Properties predicted by machine learning for materials that may not exist (not simulated directly):

When the junction between SiGe (Ge content 6.25%) and Si, coherently strained to (001)-oriented Si0.25Ge0.75 is calculated with ML-HSE06 + SOC (remark: this method failed a lab check), the valence-band edge of Si0.9375Ge0.0625 above that of Si is 0.03 eV.